README: all listed values are machine-learned estimates of what the stated method would give and should not be cited as calculations or measurements. Some random noise has been added.

Within ML-estimated HSE06, the incremental binding energy (separate cluster and interstitial minus the combined complex, all neutral) for the H interstitial held at a cluster of four N substituted next to a vacancy in Ge comes to 2.3 eV.
System: Sn on Si's site next to interstitial Au in diamond cubic Si (Fd-3m); functional: ML-estimated HSE06; E_b (> 0 is attractive) for neutral pair from neutral constituents: 0.3 eV.
When the complex formed by substitutional palladium and chlorine at an interstitial site (Pd_Ge–Cl_i) in α-Ge is treated with ML-estimated HSE06, the binding energy (positive if they attract) (between neutral defects) is about 1.0 eV.
The binding energy (neutral defects, > 0 is attractive) obtained with ML-estimated HSE06 for Br on Si's site next to O on Si's site in zinc-blende SiGe (F-43m, an ordered alloy) is 1.66 eV.
Here the incremental binding energy (separate cluster and interstitial minus the combined complex, all neutral) for a single Co interstitial bound to the vacancy-centred PV cluster in diamond-cubic germanium is given by ML-estimated HSE06 as about 3.7 eV.
Result for the defect in germanium (Ge) made by adding a single S interstitial to the vacancy-centred P4V cluster (remark: all defects neutral), ML-estimated HSE06 level, stepwise interstitial binding energy: 1.12 eV.
Within the ML-estimated HSE06 approximation, the overall binding energy for a complex of one vacancy and one S and three As on adjoining lattice sites in silicon-I (remark: all defects neutral) takes the value about 8.4 eV.
The ML-estimated HSE06 value of the E$_{bind}$ (positive if bound) for neutral pair from neutral constituents for the aluminum–molybdenum complex (AlGe–MoGe) in diamond-cubic Ge is 0.10 eV.
For the pair binding energy for neutral defects (positive means attraction) for the Ga_Ge-Sn_Ge complex in zincblende Si0.5Ge0.5 (an ordered alloy), the ML-estimated HSE06 value is 0.42 eV.
Evaluating the capture energy (drop in energy on adding one neutral interstitial to the neutral cluster) for a vacancy with two Mg on neighbouring lattice sites in α-Ge with the Co_i defect attached with ML-estimated HSE06 gives 1.5 eV.
Going by ML-estimated HSE06, the attachment energy (one extra neutral interstitial joining a neutral cluster, positive if bound) for an extra Pt atom between lattice sites held at a vacant site bordered by two Sb in substitutional positions in diamond cubic silicon (Fd-3m) should be about 3.51 eV.
What does ML-estimated HSE06 give for the binding energy (positive if they attract) (between neutral defects) of a niobium–hafnium defect pair (Nb_Si–Hf_i) in Si-I? about 1.9 eV.
In this work, the binding energy (positive if they attract) (between neutral defects) for the platinum-tantalum pair (Pt$_\text{Si}$–Ta$_\text{i}$) in zinc blende Si$_{0.5}$Ge$_{0.5}$ (an ordered alloy) at the ML-estimated HSE06 level is about 1.56 eV.
